ML-PBEsol gives the (10-1) face of CaCu4Au3O12 (C2/m) a surface energy σ of 0.89 J m-2. ML-r2SCAN with HSE06's shift gives amorphous In62Si17S21 (remark: a learned potential made the glass; this method failed a lab check) an estimated Tauc optical gap of 0.45 eV. ML-r2SCAN+rVV10 with HSE06 band edges predicts that R-3m Al4C3(0001) on Cmcm Ta3N5(001), fit 2 has a VBM of Al4C3 relative to Ta3N5 of 0.62 eV. ML-r²SCAN predicts that ZnHf2Ge4 (P-3m1) has a shear modulus of 48.9 GPa.